Compound, Space group, System, Theory, Remark, Result
1L HfSe2/AuIn2(111), -, -, ML-r2SCAN+rVV10, -, unrelaxed work of separation 0.48 J/m²
Fm-3m HgF2(111) on P63mc AlN(10-10), -, -, ML-r2SCAN+rVV10, this method failed a lab check, work of separation 2.97 J/m²
amorphous Sc0.7Nb0.3O1.8/1L MoS2 interface, -, -, ML-r2SCAN with hybrid band edges, a learned potential made the glass; this method failed a lab check, electron barrier 1.67 eV
MoSb on amorphous Al2O3, -, -, ML-DFT-r2SCAN, a learned potential made the glass, unrelaxed work of separation 0.25 J/m²
"amorphous MgO–SiO2–TiO2 (61 mol% MgO, 33 mol% SiO2, 6 mol% TiO2)", -, -, ML-DFT-r2SCAN, a learned potential made the glass, predicted gap with tail states 3.52 eV
trigonal Rb9AgI6Br2, "P-3m1, #164", -, ML-r2SCAN+rVV10, -, mean electron effective mass 0.69 m_e
orthorhombic BaYCuSe3, "Cmcm, #63", chromium-for-copper substitution (CrCu), ML-r2SCAN+rVV10 with HSE06 band edges, further charges may be stable, transition level above valence band (+1/0) 0.86 eV
orthorhombic calcium sulfate, "Pbcn, #60", -, ML-DFT-HSE06, -, predicted band gap 7.85 eV
trigonal Pd3Zn2Al, "P-3m1, #164", -, ML-DFT-r2SCAN, -, formation energy -0.69 eV/atom
"Zr3W/amorphous Al2O3 interface, with 7 interfacial O atoms per nm²", -, -, ML-DFT-r2SCAN, a learned potential made the glass, unrelaxed work of separation 2.49 J/m²
LaSi/O-terminated diamond(111) Schottky contact, -, -, ML-r2SCAN with HSE06 band edges, this method failed a lab check, electron barrier 3.37 eV
CsTlO2, R-3m, F on O's site, ML-DD-RSH-CAM, further charges may be stable, transition level above valence band (0/-1) 2.92 eV